orthorhombic SnS (100)/trigonal SrGeTeO6 (11-22), coincidence cell 2 / ML-r²SCAN+rVV10 with HSE06 band edges / VBM of SnS relative to SrGeTeO6 3.63 eV
4H-CdBr2 (0001) [4H polytype]/cubic BeSe (111)A / ML-r²SCAN+rVV10 with HSE06 band edges / VBM of CdBr2 relative to BeSe -2.75 eV
zinc-blende BN (100)/α-GaGeTe (0001) / ML-r²SCAN+rVV10 with HSE06 band edges / VBM of BN relative to GaGeTe -1.74 eV
Imma Zn2SnO4(001) [spinel (100)] on Ibam Na3AgO2(011), fit 2 / ML-r²SCAN+rVV10 with HSE06 band edges / VBM of Zn2SnO4 relative to Na3AgO2 -1.47 eV
tetragonal GeO2 (110)/cubic La2O3 (110), coincidence cell 2 / ML-r²SCAN+rVV10 with HSE06 band edges / VBM of GeO2 relative to La2O3 -1.78 eV
orthorhombic perovskite YScO3 (110)/tetragonal Dy2O2Te (103) / ML-r²SCAN+rVV10 with HSE06 band edges (remark: 4f levels left out) / VBM of YScO3 relative to Dy2O2Te -2.71 eV
trigonal Si3N4 (10-10)/hexagonal CdS (10-10) / ML-r²SCAN+rVV10 with HSE06 band edges / VBM of Si3N4 relative to CdS -0.53 eV
B3 BeTe (110)/cubic Mg2Si (111) / ML-r²SCAN+rVV10 with HSE06 band edges / VBM of BeTe relative to Mg2Si -1.22 eV
cubic GaSb (110)/rutile-type CoF2 (100), coincidence cell 2 / ML-r²SCAN+rVV10 with HSE06 band edges / VBM of GaSb relative to CoF2 2.97 eV
cubic C (111)/hexagonal GaN (10-10) / ML-r²SCAN+rVV10 with HSE06 band edges / VBM of C relative to GaN 0.84 eV
cubic SrS (100)/orthorhombic Si2N2O (010) / ML-r²SCAN+rVV10 with HSE06 band edges / VBM of SrS relative to Si2N2O 0.59 eV
cubic Bi4Si3O12 (110)/orthorhombic Rb2PtS2 (001) / ML-r²SCAN+rVV10 with HSE06 band edges / VBM of Bi4Si3O12 relative to Rb2PtS2 -2.55 eV